| crystal | space group | system | method | remark | result |
|---|---|---|---|---|---|
| barium zirconium silicate | P$\bar{6}$c2 | (11$\bar{2}$2) surface, from the bulk band edges | ML-HSE06 | - | ionisation energy 8.35 eV |
| TiAl2 on H-terminated diamond(110) | - | - | ML-r2SCAN with HSE06 band edges | this method failed a lab check | electron Schottky barrier 4.91 eV |
| MgPb$_{2}$Se$_{3}$ | Immm | - | ML-HSE06 | - | estimated energy band gap 1.14 eV |
| Cd(0001) on MgF2(101) (rutile structure) | - | - | ML-r2SCAN+rVV10 with HSE06 band edges | - | electron Schottky barrier 2.63 eV |
| PdSi on a N-terminated diamond(001) substrate | - | - | ML-r2SCAN | - | interface energy E$_{int}$ 3.09 J/m2 |
| BaO$_{3}$Ra$_{2}$ | P$\bar{3}$m1 | (10$\bar{1}$0) surface, from the bulk band edges | ML-r2SCAN | - | ionisation energy 3.17 eV |
| O$_{8}$Pb$_{3}$Sr$_{2}$ | C2/m | - | ML-r2SCAN | without LO-TO splitting | highest phonon wavenumber at q = 0 (without LO–TO splitting) 555 1/cm |
| RhTe$_{2}$ contact to ML SnS | - | - | ML-r2SCAN+rVV10 | - | unrelaxed W$_{sep}$ 0.40 J/m2 |
| Mg$_{14}$MnO$_{16}$Ti | Pmmm | - | ML-PBEsol+U | - | high-frequency relative permittivity 3.47 |
| non-crystalline Ge$_{0.22}$As$_{0.33}$S$_{0.45}$ | - | - | ML-r2SCAN with HSE06's shift | a learned potential made the glass; this method failed a lab check | estimated Tauc gap 1.56 eV |
| CsLuPo2 | R-3m | - | ML-r2SCAN+rVV10 | - | formation energy -1.31 eV per atom |
| WZr deposited on amorphous ZrO$_{2}$ | - | - | ML-r2SCAN | a learned potential made the glass; this method failed a lab check | eWF 3.73 eV |
| amorphous Hf42Nb28Sc15Zr15 oxide | - | - | ML-r2SCAN+rVV10 | a learned potential made the glass | density (d) 6.68 g/cc |
| a-Fe$_{0.86}$B$_{0.07}$P$_{0.07}$ | - | - | ML-r2SCAN | a learned potential made the glass | density (d) 7.34 g/cc |
| rhombohedral MnTiO$_{3}$(01$\bar{1}$2) on a rhombohedral CdCN$_{2}$(01$\bar{1}$2) substrate | - | - | ML-r2SCAN+rVV10 with HSE06 band edges | - | valence band step from CdCN$_{2}$ to MnTiO$_{3}$ 0.13 eV |
| AlCNSi | Pca2$_{1}$ | - | ML-r2SCAN | - | estimated energy band gap 3.86 eV |
| non-crystalline Ge$_{0.19}$Se$_{0.39}$S$_{0.42}$ | - | - | ML-r2SCAN+rVV10 | a learned potential made the glass | tensile modulus 11.8 GPa |
| Rh | Fm-3m | dilute S solute | ML-r2SCAN | - | impurity solution energy relative to its pure element 1.07 eV |
| non-crystalline Ge$_{0.11}$Se$_{0.56}$S$_{0.33}$ | - | - | ML-r2SCAN | a learned potential made the glass | static dielectric constant 6.56 |
| amorphous Al54B21Mg15Si10 oxide | - | - | ML-r2SCAN | a learned potential made the glass | static dielectric constant 7.04 |
| Fe(110)/MgAl$_{2}$O$_{4}$(001) (spinel type) stack | - | - | ML-r2SCAN+rVV10 with HSE06 band edges | - | electron Schottky barrier 3.01 eV |
| tetragonal TiAl(110)/hexagonal BaAg$_{5}$(11$\bar{2}$1) interface | - | - | ML-r2SCAN+rVV10 | this method failed a lab check | work per unit area to separate the interface into two free surfaces 2.00 J/m2 |
| cubic NdSe(100) on top of TmOBr(001) [P4/nmm] | - | - | ML-r2SCAN+rVV10 with HSE06 band edges | this method failed a lab check; 4f levels left out | electron Schottky barrier 0.44 eV |
| Mo5Si3 on GaN(0001) | - | - | ML-r2SCAN with HSE06 band edges | this method failed a lab check | electron Schottky barrier 1.02 eV |